Estimates, from a fitted model

# ML-estimated band gap E_g [eV]; ML-estimated Debye temperature Θ_D [K]; ML-estimated energy of formation [eV atom⁻¹]
YbSn₂TaO₈ 3.84 454 -2.76
Al₀.₇₇In₀.₂₃As₀.₉₃Sb₀.₀₇ 1.90 335 -0.49
AlP0.9Bi0.1 1.76 451 -0.68
CsGaS₂.₉₇Se₀.₀₃ 2.80 179 -1.03
HoFe₀.₇Cr₀.₃O₃ 1.92 469 -2.95
Sr₃CuS₉Bi₂ 1.08 236 -1.11
La₄CeAs₂S₉Br₃ 2.27 247 -1.83
LiSb0.2Bi0.8S2 0.82 229 -0.78
Si₀.₀₆₈Ge₀.₉₁₆Pb₀.₀₀₃₂Sn₀.₀₁₂₈ 0.66 354 -0.01
Ga₂GeTe₅ 0.70 189 -0.34
Mg₂TlBiO₅ 2.59 358 -1.88
NaHgSI (Pmma) 2.71 122 -0.76
K₅Yb₃Ag₂Se₉ 1.39 187 -1.42
Ca₂Sm₂BaO₆ 5.06 393 -3.45
Ce₀.₉₇Nd₀.₀₃ErS₃ 1.33 282 -2.38
CaSr₂As₂ 1.70 242 -1.28
orthorhombic CsPrMnTe₁.₈S₁.₂ (Cmcm) 1.59 167 -1.48
Zn₂SiS₄ 3.70 340 -0.97
Cd₀.₁₆Hg₀.₈₄Se 0.55 152 -0.29
Tm2O2Se0.4S0.6 3.82 356 -3.58
Rb2ZnSe2 3.39 170 -1.23
Ni₀.₄Mg₀.₆Cr₂O₄ 2.81 597 -2.42
MgAlInTe₄ 1.92 186 -0.66
BaCoGe₂O₆ 3.03 376 -2.16